A machine-learned model estimated all of the following values to approximate the stated functional; they are not calculations or measurements. Some random noise has been added.

ML-predicted r2SCAN+rVV10 relaxed separation energy per unit area for a layer of Ru(0001) on a substrate of In2O3(0001) (corundum structure) with Cl at an areal density of 11.5 nm^-2 sandwiched between them (remark: this method failed a lab check: a work of adhesion's change between two substrates): 0.8 J/m2.
ML-predicted r2SCAN+rVV10 | the Ag(001)/Ti-ended 211 MAX-type Ti2SC(0001) stack with S at 2/3 monolayer coverage between the layers (remark: this method has passed no lab check, and failed one on pairs that react) | interfacial work of separation | about 1.0 J/m2
What does ML-predicted r2SCAN+rVV10 give for the relaxed adhesion energy (work per area to split the interface, minimized over which surface keeps the impurity) of Hf-ended orthorhombic perovskite-type SrHfO3(101) coated with La(001), with a sheet density of 3.8e14 F atoms per cm² at the boundary (remark: this method failed a lab check: a work of adhesion's change between two substrates)? 1.8 J/m².
Estimated impurity-modified work of separation for Sb(0001) on S-ended 211 MAX-type Ti2SC(0001) with 1.57 ML of S between them (remark: not checked against measurements) (ML-predicted r2SCAN): 0.2 J/m2.
For an interface holding 0.50 ML of Mn between V(110) and K-ended cubic perovskite-type KMgF3(001) (remark: not checked against measurements), the relaxed work of separation at the ML-predicted r2SCAN level of theory is about 0.5 J/m².
The ML-predicted r2SCAN+rVV10 functional places the relaxed work of separation (cost per unit area of detaching the film, with the impurity on the more favourable face) for In(101) deposited over 7.0 H atoms per square nanometre on rock salt-type VC(001) (remark: this method has passed no lab check, and failed one on pairs that react) at 0.6 J/m².
The ML-predicted r2SCAN+rVV10 value of the relaxed work of separation (impurity left on the energetically preferred surface) for an interface holding B at 0.89 monolayer coverage between Pd(001) and In2O3(110) (bixbyite structure) (remark: this method failed a lab check: a work of adhesion's change between two substrates) is 2.2 J/m².
Note on the Ca(001)-on-ReB2(11-20) (rhenium diboride structure) interface carrying a sheet density of 8.9e14 F atoms per cm² (remark: not checked against measurements): work of adhesion (energy per area to part the interface into relaxed surfaces, leaving the impurity where the energy is lower) with ML-predicted r2SCAN is 2.2 J/m2.
[ML-predicted r2SCAN] The relaxed separation work (lower of the values for leaving the impurity on the film or on the substrate) for Cu(001)/Sr-ended SrMoO3(001) (cubic perovskite structure) with 1.4e15 atoms/cm² of Si between film and substrate (remark: not checked against measurements) is about 0.97 J/m2.
Density functional theory with ML-predicted r2SCAN puts the impurity-modified work of separation for Rh(001) on LaPO4(010) (monazite structure) with 3.5 atoms/nm² of C where the two meet (remark: not checked against measurements) at 0.3 J/m2.
System: an overlayer of NiAl(110) on WSi-ended W5Si3(110) (W5Si3 structure) with 8.2e14 atoms/cm² of Mn at the buried interface (remark: this method has passed no lab check, and failed one on pairs that react); functional: ML-predicted r2SCAN+rVV10; relaxed work of adhesion: 3.77 J/m2.
Density functional theory with ML-predicted r2SCAN+rVV10 puts the impurity-modified work of separation for Ta(110) deposited over 1.3e15 N atoms per square centimetre on tetragonal zirconia-type ZrO2(101) (remark: this method failed a lab check: a work of adhesion's change between two substrates) at 1.0 J/m².
The ML-predicted r2SCAN result for the relaxed work of separation (impurity left on the energetically preferred surface) of a film of Fe(110) on Zr-ended ZrB2(0001) (aluminium diboride structure) with a sheet density of 1.3e15 F atoms per cm² at the interface (remark: not checked against measurements) is 0.07 J/m².
The ML-predicted r2SCAN work of separation after relaxation for the Y(0001)/Ta2C(01-11) (anti-CdI2 structure) junction incorporating an amount of N equivalent to 0.83 ML (remark: not checked against measurements) is 2.23 J/m².
